Surrogate-model predictions

[ML-r²SCAN+rVV10] CuPd (110)–SrO (001) (rock salt structure) interface (remark: this method failed a lab check: a work of adhesion's change between two substrates): work of separation (WoS) = 1.12 J m⁻²